ML-HSE06 + SOC predicts that the Al₀.₂₅Ga₀.₇₅As₀.₄₃₇₅P₀.₅₆₂₅/AlP heterojunction, strained to InP (110) (remark: this method failed a lab check) has a VBO (Al₀.₂₅Ga₀.₇₅As₀.₄₃₇₅P₀.₅₆₂₅ − AlP) of 0.55 eV.
ML-HSE06 + SOC predicts that the Ge₀.₉₃₇₅Sn₀.₀₆₂₅/Si₀.₅Ge₀.₅ heterojunction, strained to Ge (001) (remark: this method failed a lab check) has a VBO (Ge₀.₉₃₇₅Sn₀.₀₆₂₅ − Si₀.₅Ge₀.₅) of 0.43 eV.
ML-HSE06 + SOC predicts that the ZnSe₀.₂₅Te₀.₇₅/MgS₀.₄₃₇₅Te₀.₅₆₂₅ heterojunction, strained to GaSb (001) (remark: this method failed a lab check) has a VBO (ZnSe₀.₂₅Te₀.₇₅ − MgS₀.₄₃₇₅Te₀.₅₆₂₅) of 0.81 eV.
ML-HSE06 + SOC predicts that the In₀.₁₈₇₅Al₀.₈₁₂₅Sb/In₀.₃₁₂₅Al₀.₂₅Ga₀.₄₃₇₅As₀.₇₅Sb₀.₂₅ heterojunction, strained to InP (001) (remark: this method failed a lab check) has a VBO (In₀.₁₈₇₅Al₀.₈₁₂₅Sb − In₀.₃₁₂₅Al₀.₂₅Ga₀.₄₃₇₅As₀.₇₅Sb₀.₂₅) of 0.44 eV.
ML-HSE06 + SOC predicts that AlP0.5625Sb0.4375/In0.5Al0.1875Ga0.3125As on InP(001) (remark: this method failed a lab check) has a VBO (AlP₀.₅₆₂₅Sb₀.₄₃₇₅ − In₀.₅Al₀.₁₈₇₅Ga₀.₃₁₂₅As) of -0.01 eV.
ML-HSE06 + SOC gives the MgS/AlAs₀.₅₆₂₅Sb₀.₄₃₇₅ heterojunction, strained to InAs (001) (remark: this method failed a lab check) a VBO (MgS − AlAs₀.₅₆₂₅Sb₀.₄₃₇₅) of -2.14 eV.
ML-HSE06 + SOC gives the InAs/Hg₀.₄₃₇₅Mg₀.₅₆₂₅S₀.₈₁₂₅Se₀.₁₈₇₅ heterojunction, strained to Hg₀.₃₁₂₅Cd₀.₆₈₇₅S (001) (remark: this method failed a lab check) a VBO (InAs − Hg₀.₄₃₇₅Mg₀.₅₆₂₅S₀.₈₁₂₅Se₀.₁₈₇₅) of 1.39 eV.
ML-HSE06 + SOC predicts that the In₀.₅₆₂₅Al₀.₀₆₂₅Ga₀.₃₇₅As/AlAs₀.₆₂₅Sb₀.₃₇₅ heterojunction, strained to GaAs (001) (remark: this method failed a lab check) has a VBO (In₀.₅₆₂₅Al₀.₀₆₂₅Ga₀.₃₇₅As − AlAs₀.₆₂₅Sb₀.₃₇₅) of 0.02 eV.